Estimated by a model fitted to DFT

- Cr5B3(112) on top of ZnSiN2(100): surrogate r²SCAN+rVV10 (remark: this method failed a lab check: work of separation) work of interfacial separation 2.8 J m-2
- NbSe3(10-1) on top of Ba2ZnN2(110): surrogate r²SCAN+rVV10 (remark: this method failed a lab check: work of separation) work of interfacial separation 0.7 J m-2
- Cmcm TaB(001) on P-3m1 SiTe2(01-11): surrogate r²SCAN+rVV10 work of interfacial separation 2.6 J m-2
- PrHg(111) on top of TmIn3(111): surrogate r²SCAN+rVV10 work of interfacial separation 1.8 J m-2
- TiAlN2(001) [rock salt (100)] on top of Ag(100): surrogate r²SCAN+rVV10 work of interfacial separation 2 J m-2
- TiAl3(001) on top of Nb3Pt(100): surrogate r²SCAN+rVV10 work of interfacial separation 4.4 J m-2
- CdCl2(0001) on top of PtF4(110): surrogate r²SCAN+rVV10 work of interfacial separation 0.2 J m-2
- IrF3(10-11) on top of ScTaO4(010): surrogate r²SCAN+rVV10 work of interfacial separation 1.2 J m-2
- C2/m ZnV2O6(001) on Fm-3m K2Pt(111): surrogate r²SCAN+rVV10 work of interfacial separation 1 J m-2
- Cs2PtCl6(111) on top of cubic GaN(111)A: surrogate r²SCAN+rVV10 work of interfacial separation 0.5 J m-2
- BaS3(001) on top of InSe(0001) (P-6m2): surrogate r²SCAN+rVV10 work of interfacial separation 0.2 J m-2
- Sr2SnS4(010) on top of ZnSnAs2(110): surrogate r²SCAN+rVV10 work of interfacial separation 0.6 J m-2